Surrogate-model predictions

With surrogate HSE06, we obtain for substitutional P on the N site neighboring substitutional Si on the N site in wurtzite GaN (#186) a binding energy E_b for P_N^× + Si_N^• ⇌ (P_N–Si_N)^• (isolated defects minus complex) of 0.84 eV.
Calculations on substitutional Li on the Hf site neighboring substitutional Lu on the Hf site in m-HfO2 with estimated HSE06 yield a binding energy E_b for Li_Hf^• + Lu_Hf′ ⇌ (Li_Hf–Lu_Hf)^× (isolated defects minus complex) of 0.86 eV.